ZnTiO₃(0001)/Ir(001) interface by ML-r²SCAN+rVV10 with HSE06 band edges => n-type Schottky barrier height 2.30 eV